ML-r2SCAN+rVV10 with HSE06 band edges gives ML WS$_2$ contacted by Mo (100) (remark: this method failed a lab check) an electron barrier of 0.70 eV. ML-r2SCAN+rVV10 with HSE06 band edges predicts that monolayer PbI2 on NbS2 (remark: this method failed a lab check) has an electron barrier of 1.93 eV. ML-r2SCAN+rVV10 with HSE06 band edges predicts that ML PbI$_2$ contacted by Pd (100) (remark: this method failed a lab check) has an electron barrier of 1.00 eV. ML-r2SCAN+rVV10 with HSE06 band edges predicts that ML Bi$_2$Te$_3$ contacted by Pt (111) (remark: this method failed a lab check) has an electron barrier of -0.46 eV.